Machine-learning estimates for materials that may not exist (not first-principles results):

We ran ML-r²SCAN with HSE06's shift on a-Zr₀.₇₄Si₀.₂₃B₀.₀₃O₁.₉₈₅ (remark: a learned potential made the glass; this method failed a lab check) and found that its estimated optical gap E_opt from Tauc extrapolation is 5.27 eV.

When amorphous Au51Ti43P6 oxide is calculated with ML-r²SCAN with HSE06's shift (remark: a learned potential made the glass; this method failed a lab check), the estimated optical gap E_opt from Tauc extrapolation is 3.48 eV.

We ran ML-r²SCAN with HSE06's shift on amorphous Si72H28 oxynitride with 20% N (remark: a learned potential made the glass; this method failed a lab check) and found that its estimated optical gap E_opt from Tauc extrapolation is 5.85 eV.

When amorphous Si27Te58S15 is calculated with ML-r²SCAN with HSE06's shift (remark: a learned potential made the glass; this method failed a lab check), the estimated optical gap E_opt from Tauc extrapolation is 1.06 eV.

We ran ML-r²SCAN with HSE06's shift on a-Ba₁₇Se₈₃ (remark: a learned potential made the glass; this method failed a lab check) and found that its estimated optical gap E_opt from Tauc extrapolation is 1.63 eV.

When a-Se₄₉Sr₁₁Te₄₀ is calculated with ML-r²SCAN with HSE06's shift (remark: a learned potential made the glass; this method failed a lab check), the estimated optical gap E_opt from Tauc extrapolation is 0.91 eV.

We ran ML-r²SCAN with HSE06's shift on a-Ge₅₆Te₄₄ (remark: a learned potential made the glass; this method failed a lab check) and found that its estimated optical gap E_opt from Tauc extrapolation is 0.34 eV.

We ran ML-r²SCAN with HSE06's shift on amorphous Fe57Zr43 oxynitride with 7% N (remark: a learned potential made the glass; this method failed a lab check) and found that its estimated optical gap E_opt from Tauc extrapolation is 3.77 eV.

We ran ML-r²SCAN with HSE06's shift on amorphous Nb52La30Al18 oxide (remark: a learned potential made the glass; this method failed a lab check) and found that its estimated optical gap E_opt from Tauc extrapolation is 4.51 eV.

We ran ML-r²SCAN with HSE06's shift on a-CaSiOxNy (Ca:Si = 64:36, O:N = 69:31) (remark: a learned potential made the glass; this method failed a lab check) and found that its estimated optical gap E_opt from Tauc extrapolation is 4.22 eV.

When a-Sb₂₁Se₃₃Si₈Te₃₈ is calculated with ML-r²SCAN with HSE06's shift (remark: a learned potential made the glass; this method failed a lab check), the estimated optical gap E_opt from Tauc extrapolation is 0.94 eV.

When amorphous Li79Nb21 oxide is calculated with ML-r²SCAN with HSE06's shift (remark: a learned potential made the glass; this method failed a lab check), the estimated optical gap E_opt from Tauc extrapolation is 4.60 eV.

When amorphous La58Y31Sr11 oxide is calculated with ML-r²SCAN with HSE06's shift (remark: a learned potential made the glass; this method failed a lab check), the estimated optical gap E_opt from Tauc extrapolation is 4.88 eV.

We ran ML-r²SCAN with HSE06's shift on a-As₁₄Ge₃₀Se₅₆ (remark: a learned potential made the glass; this method failed a lab check) and found that its estimated optical gap E_opt from Tauc extrapolation is 1.37 eV.

When a-Mg₆₀Sb₁₅Sn₄Te₂₁ is calculated with ML-r²SCAN with HSE06's shift (remark: a learned potential made the glass; this method failed a lab check), the estimated optical gap E_opt from Tauc extrapolation is 1.61 eV.

When amorphous Ge25Te21Se54 is calculated with ML-r²SCAN with HSE06's shift (remark: a learned potential made the glass; this method failed a lab check), the estimated optical gap E_opt from Tauc extrapolation is 1.23 eV.

We ran ML-r²SCAN with HSE06's shift on a-Al₀.₇₁Ta₀.₁₉La₀.₁O₁.₆₉ (remark: a learned potential made the glass; this method failed a lab check) and found that its estimated optical gap E_opt from Tauc extrapolation is 5.25 eV.

When a-Ge₂₀Se₃₆Si₄₄ is calculated with ML-r²SCAN with HSE06's shift (remark: a learned potential made the glass; this method failed a lab check), the estimated optical gap E_opt from Tauc extrapolation is 1.26 eV.

We ran ML-r²SCAN with HSE06's shift on a-Hf₀.₅Al₀.₄Zr₀.₁O₁.₈ (remark: a learned potential made the glass; this method failed a lab check) and found that its estimated optical gap E_opt from Tauc extrapolation is 5.55 eV.

We ran ML-r²SCAN with HSE06's shift on amorphous Si54B21Al16Y9 oxynitride with 7% N (remark: a learned potential made the glass; this method failed a lab check) and found that its estimated optical gap E_opt from Tauc extrapolation is 6.18 eV.

When a-SiGeOxNy (Si:Ge = 63:37, O:N = 55:45) is calculated with ML-r²SCAN with HSE06's shift (remark: a learned potential made the glass; this method failed a lab check), the estimated optical gap E_opt from Tauc extrapolation is 4.24 eV.

We ran ML-r²SCAN with HSE06's shift on a-Al₀.₄₄Si₀.₃₉Ca₀.₀₉Ta₀.₀₈O₁.₇₃ (remark: a learned potential made the glass; this method failed a lab check) and found that its estimated optical gap E_opt from Tauc extrapolation is 5.77 eV.

We ran ML-r²SCAN with HSE06's shift on amorphous Lu28As31Te41 (remark: a learned potential made the glass; this method failed a lab check) and found that its estimated optical gap E_opt from Tauc extrapolation is 1.31 eV.

We ran ML-r²SCAN with HSE06's shift on a-AlSiOxNy (Al:Si = 51:49, O:N = 50:50) (remark: a learned potential made the glass; this method failed a lab check) and found that its estimated optical gap E_opt from Tauc extrapolation is 4.96 eV.